Task: estimate the ML-r2SCAN+rVV10 with HSE06 band edges result for NiAl(110) deposited on ZnTiO3(0001).
Answer: n-type Schottky barrier 1.3 eV

Task: estimate the ML-r²SCAN result for tetragonal NiIr5Ta4 (P4/mmm).
Answer: predicted VBM–CBM gap 0.0 eV

Task: estimate the ML-r2SCAN+rVV10 with HSE06 band edges result for monolayer MoTe2 on PdBi2 (remark: this method failed a lab check).
Answer: n-type Schottky barrier 0.4 eV

Task: estimate the ML-r²SCAN result for pyrite-type OsSe2.
Answer: me* 0.22 m_0

Task: estimate the ML-r²SCAN result for the triclinic Fe21Se22S (011) surface (P-1).
Answer: ionization energy 5.3 eV

Task: estimate the ML-r2SCAN on a learned potential's paths result for Pd migration by the interstitial mechanism in HfPd2Zn (Fm-3m) (path: the easiest).
Answer: diffusion barrier 0.2 eV

Task: estimate the ML-r²SCAN result for Pt3Cd on SiO2 (remark: a learned potential made the glass; this method failed a lab check).
Answer: effective gate work function φm,eff 4.3 eV

Q: What does ML-r²SCAN give for hexagonal B2Ge3O9 (P6_3/m)?
A: The me* is 0.5 m_0.

Task: estimate the ML-HSE06 with spin–orbit coupling result for In0.125Al0.8125Ga0.0625As/Al0.5Ga0.5As0.6875P0.3125 on AlAs0.25Sb0.75(001) (remark: this method failed a lab check).
Answer: conduction band step from In0.125Al0.8125Ga0.0625As to Al0.5Ga0.5As0.6875P0.3125 -0.2 eV

Q: What does ML-r2SCAN with HSE06's shift give for non-crystalline As8Ge10Se35Te47 (remark: a learned potential made the glass; this method failed a lab check)?
A: The predicted Tauc gap is 0.9 eV.

Q: What does ML-HSE give for Na2ZnSn3O8 (R-3m)?
A: The predicted VBM–CBM gap is 3.7 eV.

Task: estimate the ML-r2SCAN+U result for monoclinic Tl3Co2F7 (C2) (remark: without LO-TO splitting).
Answer: top zone-centre optical mode 445 cm-1